Estimates for ideal, clean interfaces

* TaON (100) grown on YAlO3 (100): ML-r²SCAN+rVV10 work of separation 1.46 J/m²
* Pm-3m ZrRu(110) on P63/m Nb3S4(10-10): ML-r²SCAN+rVV10 work of separation 2.55 J/m²